These calculated values have been blurred a little, so none is exact

approximate HSE gives the beryllium-indium pair (Be_Ga–In_Ga) in monoclinic Ga2O3 an E_bind for (Be_Ga–In_Ga)^• from Be_Ga^• + In_Ga^× (isolated defects minus complex) of 0.22 eV. approximate HSE gives the gallium-vacancy pair (Ga_Si–Vac_C) in 4H-SiC (P6_3mc) an E_bind for (Ga_Si–Vac_C)^• from Ga_Si′ + Vac_C^•• (isolated defects minus complex) of 1.79 eV. approximate HSE predicts that In on Sn's site next to In on Sn's site in rutile SnO2 (P42/mnm) has a (0/-1) thermodynamic transition level above the valence band edge of 1.05 eV. approximate HSE predicts that the boron-magnesium pair (B_Ga–Mg_Ga) in GaAs has an E_bind for neutral defects (isolated defects minus complex) of -0.74 eV. approximate HSE predicts that N on O's site next to Y on Zr's site in ZrSiO4 (I41/amd) has a (0/-1) thermodynamic transition level above the valence band edge of 1.69 eV. approximate HSE predicts that the phosphorus-hydrogen pair (P_Si–H_i) in alpha-quartz SiO2 (remark: P_Si–H_i(+2) is lower with its parts further apart) has an E_bind for (P_Si–H_i)^•• from P_Si^• + H_i^• (isolated defects minus complex) of -1.95 eV. approximate HSE gives the carbon-oxygen pair (C_N–O_N) in β-Si3N4 a (+1/0) thermodynamic transition level above the valence band edge of 1.17 eV. approximate HSE predicts that Mo on In's site next to interstitial O in bixbyite In2O3 (Ia-3) has an E_bind for (Mo_In–O_i)^× from Mo_In^• + O_i^× + e⁻ (isolated defects minus complex) of 2.6 eV. approximate HSE predicts that the silver-indium pair (Ag_Zn–In_Zn) in ZnO has an E_bind for (Ag_Zn–In_Zn)^• from Ag_Zn^× + In_Zn^• (isolated defects minus complex) of 0.4 eV. approximate HSE predicts that migration of the Te_C–Vac_C pair in diamond-cubic C (charge state 0) (remark: r2SCAN's barrier changed by -0.51 eV from the smaller supercell to the larger, so it may not be converged in the cell's size) has a migration barrier for 3D percolation of 10.38 eV. approximate HSE predicts that the vacancy-fluorine pair (Vac_Ge–F_i) in Ge has a (+1/0) thermodynamic transition level below the conduction band edge of 0.38 eV. approximate HSE predicts that the platinum-oxygen pair (Pt_Si–O_i) in Si has an E_bind for (Pt_Si–O_i)′ from Pt_Si′ + O_i^× (isolated defects minus complex) of 0.16 eV. approximate HSE gives Ti on Hf's site next to Y on Zr's site in HfZrO4 (Pc) (an ordered alloy) an E_bind for (Ti_Hf–Y_Zr)^× from Ti_Hf^× + Y_Zr^× (isolated defects minus complex) of 0.36 eV. approximate HSE gives the phosphorus-vacancy pair (P_S–Vac_Mo) in 2H-MoS2 (remark: P_S–v_Mo(0) can rearrange into a lower defect; P_S–v_Mo can rearrange into a lower defect) an E_bind for p-type limit, EF = Ev (isolated defects minus complex) of 1.53 eV. approximate HSE predicts that La on Hf's site next to interstitial Cu in monoclinic HfO2 (P21/c) has an E_bind for neutral defects (isolated defects minus complex) of 4.76 eV. approximate HSE predicts that the cadmium-selenium pair (Cd_In–Se_P) in InP has an E_bind for neutral defects (isolated defects minus complex) of 2.38 eV. approximate r²SCAN predicts that helium hopping between interstitial positions in Au (remark: The final single points moved r2SCAN's barrier by -0.08 eV, so it depends on the k-points, or on which electronic state a run finds) has a migration barrier for 3D percolation of 0.38 eV. approximate r²SCAN gives hafnium hopping between interstitial positions in orthorhombic YF3 (charge state +2) (remark: At the highest saddle the closed shell isn't the lowest electronic state) a migration barrier height along [0 1 0] of 1.86 eV. approximate r²SCAN gives migration of the Ga_B–Vac_B pair in zinc-blende BAs (charge state -3) (remark: The r2SCAN search in 216 sites also met a path whose top is at only about 3.4 eV) a migration barrier for 3D percolation of 3.79 eV. approximate HSE predicts that F on O's site next to Ga on Al's site in θ-Al2O3 (C2/m) has a (+1/-1) thermodynamic transition level above the valence band edge of 4.53 eV. approximate HSE gives O on N's site next to interstitial H in Si2N2O (Cmc21) (remark: O_N–H_i(+2) is lower with its parts further apart) an E_bind for (O_N–H_i)^•• from O_N^• + H_i^• (isolated defects minus complex) of -1.35 eV. approximate HSE gives the magnesium-zinc pair (Mg_Al–Zn_Al) in AlN an E_bind for (Mg_Al–Zn_Al)′′ from Mg_Al′ + Zn_Al′ (isolated defects minus complex) of -0.62 eV. approximate HSE predicts that the chlorine-nitrogen pair (Cl_O–N_O) in Cu2O (Pn-3m) (remark: Cl_O–N_O can rearrange into a lower defect) has an E_bind for (Cl_O–N_O)^× from Cl_O^• + N_O′ (isolated defects minus complex) of 1.51 eV. approximate HSE gives the aluminum-magnesium pair (Al_B–Mg_B) in h-BN (remark: Al_B–Mg_B(+1) has rearranged away from the named sites) an E_bind for (Al_B–Mg_B)^• from Al_B^× + Mg_B^• (isolated defects minus complex) of 0.23 eV.